Machine-learning estimates, not calculations

{"compound": "film of antifluorite Na2O (111) on monoclinic PbTi3O7 (001)", "method": "estimated r²SCAN+rVV10", "work of separation [J/m²]": 2.03}